Crystal; Space group; Theory; Remark; Top optical phonon [cm-1]
CaZn(CO2)2; Ccce; ML-r2SCANh; without LO-TO splitting; 1702
TaOF3; P212121; ML-r²SCAN; without LO-TO splitting; 940
Pb2GeSe2S2; Ama2; ML-r2SCAN+rVV10; without LO-TO splitting; 353
BaNiCr2O8; R-3; ML-r2SCAN+U; without LO-TO splitting; 962
double perovskite Sr2DySbO6; -; ML-r²SCAN; without LO-TO splitting; 746
Na5InP6O18; P1; ML-HSE06; without LO-TO splitting; 1297
La2Ti4Si2O15; P-1; ML-r²SCAN; without LO-TO splitting; 1024
Y4N2Se2O; C2/m; ML-r²SCAN; without LO-TO splitting; 668
Li2MnS3; C2/m; ML-r2SCAN+rVV10; without LO-TO splitting; 384
Rb6MnTe4; P6_3mc; ML-r2SCAN+rVV10; without LO-TO splitting; 161
La2OS2; P2221; ML-r²SCAN; without LO-TO splitting; 435
LaNiAgB2Ir; P4/mmm; ML-r²SCAN; without LO-TO splitting; 641
Cu2TiI8; C2/m; ML-r²SCAN; without LO-TO splitting; 243
Al2TeSO; Cmce; ML-r2SCANh; without LO-TO splitting; 819
La4SeS3F4; Imm2; ML-r²SCAN; without LO-TO splitting; 346
CaCl2·2H2O; C2/c; ML-r2SCAN+rVV10; without LO-TO splitting; 3661